Machine-learning estimates (not calculations)

Calculations on CaBi₂MgO₁₀P₂ [P2₁/c] with ML-r2SCAN+U yield a formation energy of -2.5 eV per atom. Calculations on Zn₃Au₂Ag [Cmmm] with ML-r²SCAN yield a formation energy of -0.2 eV per atom.